Machine-learning estimates, not calculations

compound, method, remark, work of separation W_sep [J m⁻²]
orthorhombic CsCuO (110)/cubic CdTe (110) interface, estimated r2SCAN+rVV10, -, 0.24
cubic CsPbF3 (100)/orthorhombic GeSe (100) interface, estimated r2SCAN+rVV10, -, 0.34
cubic Nb3Al2C (100)/tetragonal CaMoO4 (112) interface, estimated r2SCAN+rVV10, this method failed a lab check: work of separation, 1.76
P63/mmc Be(0001) on Pbcn V2C(111), estimated r2SCAN+rVV10, -, 3.78
P63/mmc Hf(10-11) on R-3m Bi3Se4(0001), estimated r2SCAN+rVV10, -, 3.29
body-centered tetragonal In (001)/tetragonal CuInSe2 (110) interface, estimated r2SCAN+rVV10, this method failed a lab check: work of separation, 0.62
hexagonal Co (0001)/orthorhombic YGe3 (001) interface, estimated r2SCAN+rVV10, -, 2.91
fcc Al (110)/antifluorite Ir2P (111) interface, estimated r2SCAN+rVV10, -, 3.64
P212121 GeF2(101) on P63mc BeO(10-10), estimated r2SCAN+rVV10, -, 0.71
tetragonal Zr9S2 (001)/anti-Ruddlesden-Popper Ca4P2O (001) interface, estimated r2SCAN+rVV10, this method failed a lab check: work of separation, 1.76
fluorite-type NiSi2 (111)/L10 NbIr (110) interface, estimated r2SCAN+rVV10, -, 3.87
trigonal HfTe2 (0001)/trigonal SnSe2 (0001) interface, estimated r2SCAN+rVV10, this method failed a lab check: work of separation, 0.32
hexagonal ScTe (10-11)/rock-salt LiF (100) interface, estimated r2SCAN+rVV10, this method failed a lab check: work of separation, 0.37
SnO2 (100) (rutile structure) with an Al (001) overlayer, estimated r2SCAN+rVV10, this method failed a lab check: a work of adhesion's change between two substrates, 2.73
tetragonal Y2BiO2 (101)/hexagonal Zr5Si3 (0001) interface, estimated r2SCAN+rVV10, -, 2.31
tetragonal TiAl (001)/zinc-blende ZnTe (100) interface, estimated r2SCAN+rVV10, this method failed a lab check: work of separation, 2.27
Im-3m Mo(100) on P-6m2 ZrTe(11-20), estimated r2SCAN+rVV10, -, 2.98
Cmc21 MoP2(010) on C2/m Ca3V2O8(201), estimated r2SCAN+rVV10, this method failed a lab check: work of separation, 0.57
Fm-3m ZrB12(111) on Pnnm InS(010), estimated r2SCAN+rVV10, this method failed a lab check: work of separation, 1.92
hexagonal Be (0001)/cubic SrTiO3 (100) interface, estimated r2SCAN+rVV10, this method failed a lab check: work of separation, 1.27
orthorhombic BaPd (010)/monoclinic Ba2Bi2O5 (100) interface, estimated r2SCAN+rVV10, this method failed a lab check: work of separation, 0.68
Pmn21 Cu3AsS4(010) on Pna21 ZnSiN2(100), estimated r2SCAN+rVV10, -, 1.23
CrB-type NiB (010)/tetragonal TiSb2 (110) interface, estimated r2SCAN+rVV10, -, 2.04
hexagonal Ti2AlC (0001)/hexagonal ZrNi3 (10-10) interface, estimated r2SCAN+rVV10, -, 4.91